| compound | space group | theory | density [g/cm³] |
|---|---|---|---|
| La₂Ni₉Ga | Cmmm, No. 65 | ML-r²SCAN | 8.46 |